Within ML-r2SCAN, Ba6MoPdSe2 (P1) is found to have a compression modulus of 19.3 GPa.
Th₃NpO₈ (I4̄3m) was studied in ML-r2SCAN, where its compression modulus equals 186 GPa.
La₅Ir₂In (I4/mcm) was studied in ML-r2SCAN, where its compression modulus equals 52 GPa.
Within ML-r²SCAN+D4, LaNdZr₂O₇ (Imma) is found to have a compression modulus of 172 GPa.
Within ML-r²SCAN+rVV10, LiAlGe (P6₃mc) is found to have a compression modulus of 62 GPa.
Sc₂MnIn (P4/mmm) was studied in ML-r2SCAN, where its compression modulus equals 67 GPa.
Within ML-r2SCAN, ordered Zr₀.₇₅Ti₂.₂₅BN₅ (P6̄2m) is found to have a compression modulus of 242 GPa.
Within ML-r²SCAN+rVV10, La₂₆Te₁₁P₅C₆S₄ (C2/m) is found to have a compression modulus of 70 GPa.
Within ML-r2SCAN, La₃MnAu₂In₃ (P6̄2m) is found to have a compression modulus of 68 GPa.
CsSmS2 (P63/mmc) was studied in ML-r²SCAN+rVV10, where its compression modulus equals 45.9 GPa.
MgAg3O(PO4)3 (C2/m) was studied in ML-r2SCAN, where its compression modulus equals 59 GPa.
Y₃ScTa₁₂Co₁₄Cu₄ (P4/nmm) was studied in ML-r2SCAN, where its compression modulus equals 155 GPa.
Within ML-r²SCAN+rVV10, BaAsS2 (C2) is found to have a compression modulus of 30.8 GPa.
Within ML-PBEsol, ordered Zr₀.₅Ti₀.₅Sb₀.₅P₀.₅ (R3) is found to have a compression modulus of 126 GPa.
Ba8CaZn7F32 (P1) was studied in ML-r²SCAN+U, where its compression modulus equals 63 GPa.
Within ML-r2SCAN, Ca₂Ga₃As₃P₁₀ (P1) is found to have a compression modulus of 50.2 GPa.